1. CdZn3CrON4 (P1): ML-HSE06 predicted band gap 1.99 eV
2. amorphous Al0.7Ti0.3O1.65: ML-r²SCAN+rVV10 (remark: a learned potential made the glass) gravimetric density 3.45 g/cc
3. Sb (R-3m), dilute solid solution of ruthenium: ML-r²SCAN+rVV10 solution energy referenced to the solute's elemental chemical potential 1.32 eV
4. In2O3 (11−20) (corundum structure)/Ta (110) interface: ML-r²SCAN+rVV10 with HSE06 band edges n-type barrier height -0.71 eV
5. Ca2Pd3Ag (P63/mmc), Ag–Pd antisite pair, charge: 0: ML-r2SCAN antisite pair formation energy (nearby sites) 0.28 eV
6. Zr18Cr4Rh15C3N2 (C2/m): ML-r2SCAN bulk modulus K 180 GPa
7. Ba3Ag4Au2 (C2/m): ML-r2SCAN ΔHf -0.46 eV per atom
8. I-4 Cu2ZnSnS4(100) on Pm-3m KMgF3(100): ML-r²SCAN+rVV10 with HSE06 band edges valence band offset (Cu2ZnSnS4 relative to KMgF3) 2.70 eV
9. Na2SrGeSe4 (I-42m), at a temperature of 300 K: ML-r2SCAN lattice thermal conductivity κ_pure of isotopically pure material 0.81 W/(m K)
10. ScFe4Ga (F-43m): ML-r2SCAN plasma energy 3.34 eV
11. tetragonal InBi (001) deposited on cubic ZnSe (110): ML-r²SCAN+rVV10 with HSE06 band edges (remark: this method failed a lab check) n-type barrier height 0.96 eV
12. CaYbCo2C5 (I-4): ML-r2SCAN plasma energy 1.12 eV
13. Bi2AsS2 in bilayer form: ML-r²SCAN+rVV10 (remark: this method failed a lab check) ideal work of separation 0.365 J/m^2
14. Cs4Ba3CaAu8 (P4mm): ML-r2SCAN bulk modulus K 21.1 GPa
15. TlPbZrTaO6 (R3m), (11-23) face, from the bulk band edges: ML-HSE06 ionisation energy 5.99 eV
16. Pr7In7AgO15 (C2/m): ML-r²SCAN, quasi-harmonic to first order mean linear thermal expansion coefficient at 300 K from r2SCAN 8.5 ppm/°C
17. Ga2O3 (010) (β-gallia structure)/Ni (111) interface: ML-r²SCAN+rVV10 with HSE06 band edges n-type barrier height 1.23 eV
18. amorphous Co51S49 oxynitride with 16% N: an ML model of a learned potential specific mass 3.48 g/cc
19. ordered Mg0.5Zn0.5Se (I-42d): ML-r²SCAN+rVV10 (remark: without LO-TO splitting) ω_max(Γ) 295 cm-1
20. ML MoSi2N4/Ir (100) interface: ML-r²SCAN+rVV10 unrelaxed work of adhesion 0.54 J/m^2
21. amorphous Ge0.06Sb0.18Se0.76: an ML model of a learned potential specific mass 4.68 g/cc
22. Ca2NiRuGa2 (P2/m): ML-HSE06 predicted band gap 0.00 eV
23. La14H12CdO8S (Cc): ML-r²SCAN+rVV10 shear modulus μ 38.9 GPa
24. BaZrO3/La0.5Y0.5Sc0.5In0.5O3 interface on NaSbO3(001): an ML model of a dielectric-dependent hybrid with spin–orbit coupling (remark: this method failed a lab check) conduction band offset (La0.5Y0.5Sc0.5In0.5O3 relative to BaZrO3) 1.73 eV